{"formula": "monoclinic Zn2Pd2Sb", "sg": "C2/c", "xc": "ML-r2SCAN+rVV10", "free-carrier plasma frequency [eV]": 4.6}
{"formula": "monoclinic Zn2Si2As3P", "sg": "C2", "case": "lithium-on-zinc substitution, in the growth that favours it most", "xc": "ML-r2SCAN with HSE06 band edges", "remark": "further charges may be stable", "formation energy (EF = Eg/2) [eV]": 0.2}
{"formula": "tetragonal Pt3Te", "sg": "I4/mmm", "xc": "ML-r²SCAN", "shear modulus [GPa]": 28}
{"formula": "Fm-3m HfN(100) on Pm-3m TlPbCl3(100)", "xc": "ML-r2SCAN+rVV10 with HSE06 band edges", "remark": "this method failed a lab check", "n-type SBH [eV]": -0.1}
{"formula": "Im-3m Mo(100) on Pm-3m MgAg(110)", "xc": "ML-r2SCAN+rVV10", "remark": "this method failed a lab check", "work of separation per unit area [J m⁻²]": 2.8}
{"formula": "GaP0.0625As0.9375/In0.5Al0.1875Ga0.3125As0.8125P0.1875, coherently strained to (110)-oriented GaAs", "xc": "ML-HSE06 + spin-orbit coupling", "remark": "this method failed a lab check", "hole barrier from GaAs0.9375P0.0625 into In0.5Al0.1875Ga0.3125As0.8125P0.1875 [eV]": 0.0}
{"formula": "orthorhombic Gd2NiRh", "sg": "Pmc2_1", "xc": "ML-r²SCAN", "formation energy per atom [eV atom⁻¹]": -0.6}
{"formula": "tetragonal silver tungsten sulfide (Ag2WS4)", "sg": "I-42m", "case": "neutral missing silver atom, Ag-rich", "xc": "ML-r²SCAN", "formation energy E_f [eV]": 1.2}
{"formula": "amorphous Se57Al28Sc15 oxide", "xc": "ML-r²SCAN", "remark": "a learned potential made the glass", "formation energy [eV atom⁻¹]": -2.2}
{"formula": "cubic MgNbRuAl", "sg": "F-43m", "xc": "ML-HSE06", "predicted electronic band gap [eV]": 0.7}
{"formula": "trigonal KFeCr2O8", "sg": "P-3m1", "xc": "ML-r2SCAN+U and HSE06", "εs": 9}
{"formula": "R-3m NaTmS2(10-14) on P-3m1 La2O2S(0001)", "xc": "ML-r2SCAN+rVV10 with HSE06 band edges", "remark": "4f levels left out", "hole barrier from NaTmS2 into La2O2S [eV]": 0.6}
{"formula": "stillwellite-type calcium borophosphate", "case": "(10-10) surface plane, from the bulk band edges", "xc": "ML-HSE06", "ionization potential (IP) [eV]": 8.9}
{"formula": "orthorhombic SrPuCl6", "sg": "Pna2_1", "xc": "ML-r2SCAN+U", "me* [m₀]": 25}
{"formula": "orthorhombic Mg3ZnO4", "sg": "Pmmm", "case": "lithium-on-zinc substitution", "xc": "ML-DD-RSH-CAM", "remark": "further charges may be stable", "(0/-) acceptor level above the valence band [eV]": 1.3}
{"formula": "N in the Ta matrix (T = 550 K)", "xc": "ML-r²SCAN", "ΔG_seg (bulk → GB) [eV]": -1.3}